## hexagonal Cr<sub>5</sub>Ni (P-62m, hexagonal), (11-20) surface plane
an ML model of the study of adsorption in HSE06+D4 (starting from r2SCAN's structures) results
adsorption energy of F by HSE06+D4: -1.79 eV

## Sr2Ba2In2N (I41/amd), (112) surface
ML-r2SCAN results
work function: 2.25 eV

## GaBP2 (P-1), B on Ga's site, in the growth that favours it most
ML-r2SCAN with HSE06 band edges results
remark: further charges may be stable
formation energy with Fermi level in mid gap: 0.83 eV

## hexagonal V<sub>3</sub>MnB<sub>8</sub> (P6/mmm, hexagonal)
ML-r2SCAN, quasi-harmonic to first order results
mean linear thermal expansion at 300 K by r2SCAN: 6.3 10⁻⁶/K

## tetragonal CuZn<sub>2</sub>MgGe<sub>2</sub> (I4<sub>1</sub>/a, tetragonal)
ML-r2SCAN results
shear modulus: 26.6 GPa

## Cs<sub>2</sub>TeBr<sub>6</sub> (100)/ThRh<sub>3</sub> (110) junction
ML-r2SCAN+rVV10 results
remark: this method failed a lab check
work of separation: 1.06 J/m²

## Ca (111) on rock salt-structured NaCl (110)
ML-r2SCAN+rVV10 results
remark: this method failed a lab check
work of separation: 0.47 J/m²

## orthorhombic CdTa<sub>6</sub>Mg<sub>2</sub>B<sub>6</sub>C<sub>3</sub> (Pmmm, orthorhombic)
ML-r2SCAN results
phonon-limited resistivity at 300 K: 24.4 μΩ cm

## triclinic Au<sub>4</sub>Rb<sub>4</sub>Cl<sub>7</sub>F (P-1, triclinic)
ML-r2SCAN+rVV10 results
remark: without LO-TO splitting
top optical phonon: 389 cm-1

## amorphous Ge16Sb16Se68
an ML model of a learned potential results
density: 4.49 g/cm³

## triclinic W<sub>2</sub>Ti<sub>2</sub>Fe<sub>3</sub>O<sub>12</sub> (P1, triclinic)
ML-HSE06, on the structure from r2SCAN+U results
electronic permittivity: 5.64

## cubic BN (110) covered by CrO<sub>2</sub> (101)
ML-r2SCAN+rVV10 with HSE06 band edges results
remark: this method failed a lab check
electron barrier: 4.43 eV